Surrogate-model predictions

Task: estimate the ML-HSE06 result for indium on the gallium site next to a missing nitrogen atom in wurtzite GaN (remark: shallow levels aren't counted).
Answer: thermodynamic charge transition level (+1/0) from the valence band 2.9 eV

Task: estimate the ML-HSE06 result for a B atom occupying a Si site next to C substituting for N in beta-Si3N4 (remark: shallow levels aren't counted).
Answer: +1/0 level relative to the VBM 0.72 eV

Task: estimate the surrogate r2SCAN result for interstitial Ag atoms, q = +2 in SiO2 (space group P3221) (α-quartz).
Answer: migration barrier 0.17 eV

Task: estimate the ML-predicted HSE06 result for Nb substituting for W directly beside substitutional Ca on the W site in 2H-WSe2 (remark: shallow levels aren't counted).
Answer: depth of the -3/-4 level below the CBM 0.01 eV

Task: estimate the surrogate HSE06 result for C on P's site next to Nb on In's site in zinc-blende InP (remark: shallow levels aren't counted).
Answer: charge transition level (+1/0) below the conduction band minimum 0.23 eV

Task: estimate the ML-estimated HSE06 result for the Be interstitial with an interstitial Cu atom as its nearest neighbour in CaF2 (space group Fm-3m).
Answer: binding energy (positive if they attract) (between neutral defects) 0.61 eV

Q: What does ML-estimated HSE06 give for a nearest-neighbor pair of a Si atom at an interstitial site and a Cr interstitial in diamond cubic Si (space group Fd-3m) (remark: shallow levels aren't counted)?
A: The +2/+1 charge-state transition energy above the VBM is 0.07 eV.

Q: What does ML-predicted HSE06 give for N at an O site paired with a missing O atom in baddeleyite-type HfO2?
A: The neutral binding energy is 2.88 eV.

Q: What does ML-HSE06 give for one Ba atom in place of a host Sn atom as a nearest neighbour of the P_O substitutional defect in litharge-type SnO?
A: The binding energy (positive if they attract) (Ba_Sn(0) + P_O(-1) + h⁺ → Ba_Sn–P_O(0)) is 0.31 eV.

Q: What does ML-HSE06 give for P atom at an interstitial site in the 0 charge state in ZnSe (space group F-43m) (zinc-blende)?
A: The diffusion barrier is 0.8 eV.

Task: estimate the estimated HSE06 result for the Hf_Mg-Sc_Mg complex in B1 MgO.
Answer: neutral binding energy 0.6 eV

Task: estimate the ML-HSE06 result for the B_N-Zn_B complex in h-BN (space group P63/mmc) (remark: shallow levels aren't counted).
Answer: transition level above valence band (+1/0) 1.59 eV

Task: estimate the surrogate HSE06 result for Be at a site normally held by Ga immediately neighbouring the O-on-P substitution in zinc-blende GaP (remark: shallow levels aren't counted).
Answer: energy of the 0/-2 transition above the valence band top 1.87 eV

Task: estimate the ML-HSE06 result for Se substituting for S adjacent to the K-on-Mo substitution in bulk 2H-MoS2.
Answer: fixed-charge binding energy for K_Mo(-2) + Se_S(0) → K_Mo–Se_S(-2) 0.08 eV

Task: estimate the estimated r2SCAN result for Cr migration by the vacancy mechanism in Ir (space group Fm-3m) (fcc, on Ir's site, paired with a vacancy of Ir).
Answer: migration barrier 2.37 eV

Task: estimate the estimated r2SCAN result for the interstitial B atom, q = -1 in zinc-blende GaSb.
Answer: migration barrier 0.7 eV